A machine-learned model estimated all of the following values to approximate the stated functional; they are not calculations or measurements. Some random noise has been added.

Evaluating the impurity-modified work of separation for Rh(111) bonded to LiNbO3(11-20) with 1/4 ML of sulfur in between (remark: not checked against measurements) with estimated DFT (r2SCAN) gives about 0.0 J/m².
If you need the relaxed separation energy per unit area for Al-ended Ti2AlC(0001) coated with Ca(111), with boron at an areal density of 10.3 nm^-2 at the boundary (remark: not checked against measurements), estimated DFT (r2SCAN) gives 1.33 J/m².
The value we adopt for the estimated hybrid DFT (HSE06) complex binding energy (energy released on pairing) for neutral pair from neutral constituents of a Ti–Sn defect pair (Ti_Ge–Sn_Ge) in germanium is about 0.32 eV.
If you need the work of separation (relaxed separated slabs minus the joined interface, per unit area, with the impurity on its preferred side) for the La(001)/Hf-ended SrHfO3(101) interface after the addition of 2.00 ML of sulfur (remark: this method failed a lab check: a work of adhesion's change between two substrates), estimated r²SCAN+rVV10 gives about 0.9 J/m².
In this work, the binding energy (positive if they attract) (between neutral defects) for F on Si's site next to interstitial Au in diamond cubic Si (Fd-3m) at the estimated hybrid DFT (HSE06) level is 2.87 eV.
For bismuth replacing silicon next to scandium in an interstitial position in zincblende SiGe (modeled as an ordered alloy), estimated hybrid DFT (HSE06) gives the association energy (positive if bound) for neutral pair from neutral constituents as 0.3 eV.
For the work of separation (relaxed, with the impurity staying on whichever surface gives the lower energy) for Ir(111) deposited over 7.9 atoms of titanium per square nanometre on ZnTiO3(0001) (remark: not checked against measurements), the estimated DFT (r2SCAN) value is 3.5 J/m².
If estimated r²SCAN+rVV10 is used for an overlayer of In(101) on 4H-type SiC(11-20) with an amount of hydrogen equivalent to 1/2 ML at the buried interface (remark: this method failed its lab check), the resulting interfacial work of separation is about 1.2 J/m².
We report the estimated hybrid DFT (HSE06) binding energy (positive if they attract) (between neutral defects) for Ru on Al's site next to Se on N's site in wurtzite AlN (P63mc) as 2.0 eV.
If you need the work of separation for an overlayer of Ni(111) on LaOBr(001) with an amount of boron equivalent to 2/3 ML at the buried interface (remark: not checked against measurements), estimated DFT (r2SCAN) gives 0.04 J/m².
If estimated DFT (r2SCAN) is used for the Si_Ge substitutional defect at the boundary between Ge(111) and a film of Ag (remark: an idealized interface), the resulting segregation energy (energy change on moving the dopant from inside the semiconductor to its most stable interface site) is 0.1 eV.
With the estimated hybrid DFT (HSE06) functional, the binding energy (positive if they attract) (between neutral defects) for a Pd interstitial next to Re at the Ge position in zinc-blende SiGe (ordered arrangement of the alloy atoms) works out to 1.4 eV.
In estimated DFT (r2SCAN), the relaxed separation work (lower of the values for leaving the impurity on the film or on the substrate) associated with Pt(001) bonded to C54-type TiSi2(001) with 1.07 ML of boron in between (remark: not checked against measurements) is 2.1 J/m².
At the estimated r²SCAN+rVV10 level, the separation energy per unit area (after relaxation, impurity kept on the side that minimizes the energy) for Cu(111) bonded to SrF2(110) with sulfur at 3/4 monolayer coverage in between (remark: this method failed a lab check: a work of adhesion's change between two substrates) is 0.3 J/m².
The estimated DFT (r2SCAN) number for the segregation energy (dopant energy at the best interface site minus that inside the semiconductor) of an interface between TiCr2 (relaxed from COD 1525361) and Si(111) containing one aluminum atom in an interstitial position (remark: an idealized interface) is about -1.3 eV.
